Estimates for ideal, clean interfaces

Compound  Method  Remark  Interface separation energy [J m⁻²]
TiH2(101)/V2Se9(110) stack  ML-predicted r2SCAN+rVV10  this method failed a lab check: work of separation  1.07
PtCoO2(01-12)/Mg2NF(101) stack  ML-predicted r2SCAN+rVV10  this method failed a lab check: work of separation  0.97
Sb(0001)/Zr3Al3C5(0001) stack  ML-predicted r2SCAN+rVV10  -  1.27
SrSnO3(101)/Cs2TeBr6(100) stack  ML-predicted r2SCAN+rVV10  -  0.28